Learned estimates of DFT results for known or invented materials (not calculations):

formula; space group; case; theory; remark; result
Al (111)/ScAlN2 (100) [wurtzite (11-20)]; -; -; ML-r2SCAN+rVV10; this method failed a lab check; work per unit area to separate the interface into two free surfaces 1.84 J/m2
monoclinic La6C2Se3S; C2/m, monoclinic; -; ML-r2SCAN+rVV10; -; plasma energy ħω_p 3.09 eV
cubic HfRe7; Im-3m, cubic; -; ML-GGA-PBEsol; -; estimated VBM–CBM gap 0.00 eV
(001)-oriented monoclinic YGa7I12 surface; P2/m, monoclinic; from the bulk band edges; ML-HSE06 hybrid DFT; -; valence band maximum below the vacuum level 5.66 eV
monolayer PbI2 supported on Zr (0001); -; -; ML-r2SCAN+rVV10 with HSE06 band edges; this method failed a lab check; n-type Schottky barrier height 1.22 eV
(130)-oriented orthorhombic Mg3Sn2O7 surface; Cmc2_1, orthorhombic; -; ML-r2SCAN meta-GGA; -; valence band maximum below the vacuum level 5.76 eV
(100)-oriented orthorhombic AgHgInSe3 surface; C222_1, orthorhombic; -; ML-r2SCAN+rVV10; -; valence band maximum below the vacuum level 5.66 eV
Ag3Sn (001)/BeO (11-20); -; -; ML-r2SCAN+rVV10; this method failed a lab check; work per unit area to separate the interface into two free surfaces 0.44 J/m2
tetragonal KTeOI3; P4_2/n, tetragonal; -; ML-r2SCAN meta-GGA; -; conduction-band effective mass 0.65 mₑ
monoclinic Nb4W3Mo4; C2/m, monoclinic; -; ML-r2SCAN meta-GGA; without LO-TO splitting; top zone-centre optical mode 271 cm-1
Fd-3m Ge(111) on Pm-3m BaSnO3(100); -; -; ML-r2SCAN+rVV10; this method failed a lab check; work per unit area to separate the interface into two free surfaces 1.58 J/m2
Cs3La2YO6; C2/m; O on Y's site; ML-HSE06 hybrid DFT; further charges may be stable; (0/−) defect level above the top of the valence band 1.59 eV
amorphous Al51Si49 oxynitride with 23% N; -; -; ML-r2SCAN meta-GGA; a learned potential made the glass; formation energy per atom (ΔE_f) -2.52 eV per atom
TiRh3/β-Ga2O3 (001); -; -; ML-r2SCAN with HSE06 band edges; this method failed a lab check; n-type Schottky barrier height 0.28 eV
Sc2Se2S; Immm; Zr on Sc's site, in the growth that favours it most; ML-r2SCAN+rVV10 with HSE06 band edges; further charges may be stable; formation energy with the Fermi level at midgap -0.29 eV
(001)-oriented monoclinic Ti2Bi surface; C2/m, monoclinic; -; ML-BEEF-vdW, on RPBE's structures; -; E_ads(H) from BEEF-vdW -0.84 eV
Ca6Bi2Te4Se5; Pnma; (301) surface; ML-r2SCAN+rVV10; -; surface energy per unit area 0.56 J/m2
triclinic Gd3(BO3)S3; P-1, triclinic; -; ML-r2SCAN meta-GGA; -; high-frequency dielectric constant 5.59
La2Sb2O7Cl2; C2/m; -; ML-r2SCAN meta-GGA; -; static k value 17.0
orthorhombic TlNaCr2O8; Pnnm, orthorhombic; -; ML-r2SCAN meta-GGA; -; hole mass 3.6 mₑ
CuAlSe2 (103)/Ga2AsP (100) [zincblende (110)]; -; -; ML-r2SCAN+rVV10; this method failed a lab check; work per unit area to separate the interface into two free surfaces 1.29 J/m2
Cs2TeCl6 (111)/CsCl (110); -; -; ML-r2SCAN+rVV10; this method failed a lab check; work per unit area to separate the interface into two free surfaces 0.25 J/m2
tetragonal Fe2GaGe; I4/mmm, tetragonal; -; ML-r2SCAN meta-GGA; -; plasma energy ħω_p 3.80 eV
amorphous Fe64B19Ca17; -; -; ML-r2SCAN meta-GGA; a learned potential made the glass; volumetric mass density 5.37 g/cm3